Estimates for ideal, clean interfaces

orthorhombic TiSi (210) covered by cubic Sc3InN (110) by ML-predicted r2SCAN+rVV10 → work of separation 2 J/m2
hcp Lu (10-11) covered by C15 ScNi2 (111) by ML-predicted r2SCAN+rVV10 → work of separation 3.9 J/m2
monoclinic NbSb2 (20-1) covered by C15 NdMg2 (110) by ML-predicted r2SCAN+rVV10 → work of separation 2.01 J/m2
orthorhombic ScGe2 (021) covered by L12 NbIr3 (110) by ML-predicted r2SCAN+rVV10 → work of separation 4.29 J/m2
cubic LuPd (110) covered by rhombohedral Sb (0001) by ML-predicted r2SCAN+rVV10 → work of separation 1.41 J/m2
B2 VTc (110) covered by D03 LaMg3 (110) by ML-predicted r2SCAN+rVV10 → work of separation 3.04 J/m2
C2/c LaNbO4(110) on C2/m As2Te3(100) by ML-predicted r2SCAN+rVV10 → work of separation 0.27 J/m2
Hf-terminated SrHfO3 (101) (orthorhombic perovskite type) covered by CuZn (110) by ML-predicted r2SCAN+rVV10 (remark: this method failed a lab check: a work of adhesion's change between two substrates) → work of separation 1.12 J/m2
Cu3Au(111) on Mo-ended Mo3Si(110) (A15 structure) by ML-predicted r2SCAN+rVV10 (remark: this method has passed no lab check, and failed one on pairs that react) → work of separation 3.94 J/m2
P-6m2 TaN(10-11) on Pnma PtGe(001) by ML-predicted r2SCAN+rVV10 → work of separation 3.57 J/m2
zinc-blende BeTe (110) covered by rhombohedral InSe (0001) by ML-predicted r2SCAN+rVV10 → work of separation 0.16 J/m2
c-BN (110) covered by antiperovskite Ti3InN (110) by ML-predicted r2SCAN+rVV10 (remark: this method failed a lab check: work of separation) → work of separation 2.6 J/m2
cubic TiIr3 (100) covered by cubic Pd3Sn (100) by ML-predicted r2SCAN+rVV10 → work of separation 5.66 J/m2
cubic ZnSe (110) covered by tetragonal SrTiN2 (001) by ML-predicted r2SCAN+rVV10 → work of separation 0.63 J/m2
enargite-type Cu3PSe4 (010) covered by A15 Nb3Au (111) by ML-predicted r2SCAN+rVV10 (remark: this method failed a lab check: work of separation) → work of separation 3.15 J/m2
trigonal CaMg2Bi2 (0001) covered by rhombohedral NiCl2 (0001) by ML-predicted r2SCAN+rVV10 → work of separation 0.27 J/m2
SnSe (100) (Pnma) covered by trigonal CaCd2P2 (10-11) by ML-predicted r2SCAN+rVV10 → work of separation 0.49 J/m2
hexagonal MoSe2 (0001) covered by trigonal Ta2C (01-11) by ML-predicted r2SCAN+rVV10 (remark: this method failed a lab check: work of separation) → work of separation 1.12 J/m2
P63/mmc C(0001) on I41/a CaMoO4(001) by ML-predicted r2SCAN+rVV10 (remark: this method failed a lab check: work of separation) → work of separation 0.31 J/m2
P63/mmc Nb2GaC(0001) on Pm-3m YbIn(100) by ML-predicted r2SCAN+rVV10 → work of separation 3.36 J/m2
Mo2N (101) (anti-anatase type) covered by CuPd (110) by ML-predicted r2SCAN+rVV10 (remark: this method has passed no lab check, and failed one on pairs that react) → work of separation 3.24 J/m2
cubic RbBr (100) covered by β-Mn-type Mo3Al2C (100) by ML-predicted r2SCAN+rVV10 (remark: this method failed a lab check: work of separation) → work of separation 0.75 J/m2
Pm-3m VRh3(100) on Pm-3m BaSnO3(100) by ML-predicted r2SCAN+rVV10 (remark: this method failed a lab check: work of separation) → work of separation 2.81 J/m2
LaInO3 (100) (orthorhombic perovskite type) covered by Ce (111) by ML-predicted r2SCAN+rVV10 (remark: this method failed a lab check: a work of adhesion's change between two substrates) → work of separation 3.04 J/m2
P4/mmm MnIr(101) on C2/m Lu2Si2O7(110) by ML-predicted r2SCAN+rVV10 (remark: this method failed a lab check: work of separation) → work of separation 1.15 J/m2
1T-PtTe2 (0001) covered by orthorhombic PdGe (111) by ML-predicted r2SCAN+rVV10 → work of separation 1.1 J/m2
orthorhombic AuSn4 (001) covered by fcc Au (111) by ML-predicted r2SCAN+rVV10 → work of separation 1.46 J/m2
cubic InAs (100) covered by rock-salt KH (100) by ML-predicted r2SCAN+rVV10 → work of separation 0.55 J/m2
tetragonal Na2HgO2 (001) covered by tetragonal MgSiAs2 (110) by ML-predicted r2SCAN+rVV10 → work of separation 0.45 J/m2
In2O3 (0001) (corundum structure) covered by Pd (001) by ML-predicted r2SCAN+rVV10 (remark: this method failed a lab check: a work of adhesion's change between two substrates) → work of separation 1.6 J/m2
hexagonal NbN (10-11) covered by tetragonal V3B2 (110) by ML-predicted r2SCAN+rVV10 → work of separation 5.35 J/m2
Pnma Pt2Ge3(100) on Pnnm Pd2B(010) by ML-predicted r2SCAN+rVV10 → work of separation 2.62 J/m2